Neural-network predictions for real and hypothetical materials (not calculations).

With ML-r2SCAN meta-GGA, we obtain for Y2LaAg3 (Cmmm) a highest plasma frequency of 4.49 eV. Calculations on BaAg2SnS4 (No. 152) with ML-r2SCAN shifted to the HSE06 gap yield an efficiency of an ideal solar cell 0.5 μm thick by direct absorption of 17.3 %. Calculations on ordered Ta1.5Nb1.5Sn (No. 155) with ML-r2SCAN meta-GGA yield an elastic constant (C12) of 147 GPa. Calculations on MgSc4Al2Cu3Ag10 (P-4m2) with ML-r2SCAN meta-GGA yield a Young's modulus of 89 GPa.